crystal  theory  remark  energy of formation (E_form) [eV atom⁻¹]
a-Ge₃₀Si₂₇S₄₃ (at.%)  ML-r2SCAN+D3  a learned potential made the glass  -0.3
amorphous Si57La25Sr18 oxide  ML-r²SCAN  a learned potential made the glass  -3.2
amorphous Si54Ta31Ti15 oxide  ML-r²SCAN  a learned potential made the glass  -2.9
amorphous Ge53Al34Y13 oxynitride with 5% N  ML-r²SCAN  a learned potential made the glass  -2.5
a-Ga₉Ge₄₉Se₄₂ (at.%)  ML-r2SCAN+D3  a learned potential made the glass  -0.1
a-Ga₁₇Ge₃₆Sb₅S₄₂ (at.%)  ML-r2SCAN+D3  a learned potential made the glass  -0.3
a-Si₀.₇₁La₀.₂₉O₁.₂₈N₀.₃₈  ML-r²SCAN  a learned potential made the glass  -2.7
a-(Al₂O₃)₀.₄₇₁(Y₂O₃)₀.₂₁(SiO₂)₀.₃₁₉  ML-r²SCAN  a learned potential made the glass  -3.3
amorphous Y44As36Sr20 oxynitride with 16% N  ML-r²SCAN  a learned potential made the glass  -2.7
a-Ge₂₃Sb₁₃S₆₄ (at.%)  ML-r2SCAN+D3  a learned potential made the glass  -0.3
a-(Y₂O₃)₀.₃₁₆(SiO₂)₀.₄₀₈(MgO)₀.₂₇₆  ML-r²SCAN  a learned potential made the glass  -3.4
a-(SiO₂)₀.₇₇₃(Y₂O₃)₀.₁₉₆(Al₂O₃)₀.₀₃₁  ML-r²SCAN  a learned potential made the glass  -3.2
amorphous Si58Mg30Sc12 oxynitride with 35% N  ML-r²SCAN  a learned potential made the glass  -2.3
amorphous Se56Al44 oxynitride with 27% N  ML-r²SCAN  a learned potential made the glass  -1.8
a-Mg₀.₆₂Si₀.₃₈O₁.₂₄N₀.₀₉  ML-r²SCAN  a learned potential made the glass  -2.8
a-(GeO₂)₀.₇₅(TiO₂)₀.₂₅  ML-r²SCAN  a learned potential made the glass  -2.3